At the ML-r2SCAN level, SrCa8Rh4 in Pm shows a plasma frequency ω_p of 2.16 eV. According to ML-r2SCAN, Sc4FeCu in P4/mmm has a plasma frequency ω_p of 2.90 eV.